Machine-learning estimates, not calculations

I4/mmm Hf3Te2(001)/Cmce Ga(001) interface by surrogate r2SCAN+rVV10 => work of separation 0.5 J/m²
C40-type VSi2(0001)/Ru(0001) interface by surrogate r2SCAN+rVV10 (remark: this method has passed no lab check, and failed one on pairs that react) => work of separation 5.35 J/m²
Pm-3n V3Si(110)/Pn-3m Ag2O(110) interface by surrogate r2SCAN+rVV10 (remark: this method failed a lab check: work of separation) => work of separation 5.02 J/m²
Pnma LaGaO3(001) on P-43m Cu3VS4(110) by surrogate r2SCAN+rVV10 => work of separation 0.97 J/m²
Fm-3m Co2FeSi(111)/Pnnm Bi2O2S(021) interface by surrogate r2SCAN+rVV10 (remark: this method failed a lab check: work of separation) => work of separation 1.91 J/m²
P6_3mc ZnS(10-10)/P4_2/nmc HfO2(001) interface by surrogate r2SCAN+rVV10 => work of separation 0.57 J/m²
P6_3/mcm Nb5N6(0001)/Pmmn TaNi3(010) interface by surrogate r2SCAN+rVV10 => work of separation 3.38 J/m²
P6_3/mmc PtSn(10-10)/Fd-3m Ge(100) interface by surrogate r2SCAN+rVV10 (remark: this method failed a lab check: work of separation) => work of separation 1.89 J/m²
Pmmn CuTe(001)/Pm-3m Na3OCl(100) interface by surrogate r2SCAN+rVV10 (remark: this method failed a lab check: work of separation) => work of separation 0.35 J/m²
P21/m TaS3(10-2) on Pm-3m VTc(100) by surrogate r2SCAN+rVV10 => work of separation 3.12 J/m²
Fd-3m SrPd2(100)/P6_3/mmc Re(10-10) interface by surrogate r2SCAN+rVV10 => work of separation 3.01 J/m²
Pnma Ir2Si(001)/Pm-3m YAg(100) interface by surrogate r2SCAN+rVV10 => work of separation 4.31 J/m²